formula & space group & method & remark & result \\
\hline
melt-quenched amorphous 60La₂O₃·40Y₂O₃ & - & ML-r2SCAN+rVV10 & a learned potential made the glass & formation energy -3.71 eV/atom \\
orthorhombic CaAg(010)/rhombohedral MoS₂(0001) interface & - & ML-r2SCAN+rVV10 with HSE06 band edges & this method failed a lab check & electron barrier 0.40 eV \\
CuGaS₂ & I4̄2d & ML-B3LYP & - & static dielectric constant 9.0 \\
YTa3O9 & Imm2 & ML-HSE06 hybrid DFT & - & electronic permittivity 4.65 \\